Learned estimates of DFT results for possibly hypothetical materials (not first-principles results)

ML-r2SCAN meta-GGA run on SiO2 with a CoTi metal gate (remark: a learned potential made the glass) finished: work of separation W_sep without relaxation = 2.29 J/m²
ML-r²SCAN+rVV10 run on Cd2ZnSe2Te (space group Cmc21) (remark: without LO-TO splitting) finished: highest Γ-point phonon frequency = 215 1/cm